compound  theory  remark  static dielectric constant
amorphous Hf57La24Zr11Si8 oxide  ML-r2SCAN  a learned potential made the glass  19.7
a-As8Sb22Se70  ML-r2SCAN  a learned potential made the glass  19.4
amorphous Ag83Ga17 alloy  ML-r2SCAN  a learned potential made the glass  18.0
a-Nb0.31Si0.28Zr0.23Hf0.18O2.155  ML-r2SCAN  a learned potential made the glass  14.1
amorphous In70Fe30 oxide  ML-r2SCAN  a learned potential made the glass  16.1
amorphous Y76Cu24 oxide  ML-r2SCAN  a learned potential made the glass  18.2
amorphous In30Sn27Ge25Zn18 oxide  ML-r2SCAN  a learned potential made the glass  13.5
a-Si0.89C0.11 (ρ = 2.475 g/cm³)  ML-r2SCAN  a learned potential made the glass  18.3
a-Y0.49Ta0.36Si0.15OxNy (N/(N+O) = 0.18)  ML-r2SCAN  a learned potential made the glass  18.4
a-Si0.62W0.38O2.38  ML-r2SCAN  a learned potential made the glass  5.81
a-B0.9Hf0.1O1.55  ML-r2SCAN  a learned potential made the glass  4.56
amorphous Mo oxynitride with 37% N  ML-r2SCAN  a learned potential made the glass  20.9